Learned estimates of DFT results

We ran ML-r2SCAN on monoclinic Co8 Ga4 Pt1 Rh3 (C2) and found that its elastic shear modulus is 72 GPa.
When an isolated Mn impurity in bcc elemental tantalum is calculated with ML-r2SCAN, the enthalpy of solution from the pure element is 0.27 eV.
We ran ML-r2SCAN+rVV10 on monoclinic Ca2 Na4 P4 Sn1 (Cc) and found that its formation energy from the elements is -0.77 eV/atom.
When the orthorhombic As4 Mg1 Mn2 Rb2 Zn1(010) surface (C222) is calculated with ML-r2SCAN, the γ<sub>surf</sub> is 0.27 J m-2.
When orthorhombic Co1 Ge3 Zr1 (Pbcm) is calculated with ML-r2SCAN, the bulk elastic modulus is 133 GPa.
When crystalline Ta<sub>3</sub>Mo on top of a-HfO<sub>2</sub> is calculated with ML-r2SCAN (remark: a learned potential made the glass), the unrelaxed W<sub>sep</sub> is 3.22 J m-2.
We ran ML-r2SCAN+U on cubic Al2 Cu3 O12 W2 (Pn-3) and found that its hole eff. mass is 6.3 m0.
When the (10-11) surface of Na2Ba2O (P63/mmc) is calculated with ML-r2SCAN, the γ<sub>surf</sub> is 0.26 J m-2.